These calculated values have been blurred a little, so none is exact

| Compound | System | Functional | Pair binding energy ((Si_Ga–Va_N)^{1+} formed from Si_Ga^{1+} + Va_N^{0}, isolated defects minus complex) [eV] |
|---|---|---|---|
| α-GaN | Si_Ga-Va_N complex | approximate HSE06 | -0.21 |